Y3NbZn8 (space group R3m) | ML-r2SCAN | TD: 361 K
SrGdMg15MnO19 (space group P21/c), at T = 300 K | ML-r2SCAN+U | 50% thermal conductivity accumulation frequency: 74 cm^-1
Ca2Ag2Sn3 (space group Cmcm) | ML-r2SCAN | unscreened free-carrier plasma energy ħω_p: 3.5 eV
MgZrBi (space group P4/nmm) | ML-r2SCAN | formation energy with SOC: -0.4 eV/atom
Sc5NSi5 (space group C2/m) | ML-r2SCAN | interband contribution to ε2 at 2 eV: 16
TaGa3 (space group P6/mmm) | ML-r2SCAN | K/G: 1.7
ZnCu15Pd18Pt2Au7 (space group Immm) | ML-r2SCAN | intensity reflection coefficient at 633 nm: 65 %
Sr2MgAs2 (space group Cmc21), Fe on Mg's site, in the growth that favours it most | ML-r2SCAN+rVV10 with HSE06 band edges (remark: further charges may be stable) | formation energy E_f of the defect with charge -1 for a Fermi level at the top of the valence band: 2.2 eV
TaMo2 (space group Cmcm) | ML-r2SCAN | C_abs/V of a small sphere in water (400–700 nm): 10 μm²/μm³
C20H28CuN10O8 (space group P-1) | ML-r2SCAN+rVV10 | TD: 322 K
Gd2TiAlSiIr (space group Pm) | ML-r2SCAN | R at the reflectance dip: 44 %
GaGeTaO6 (space group P42nm) | ML-r2SCANh | predicted Eg^dir: 3.7 eV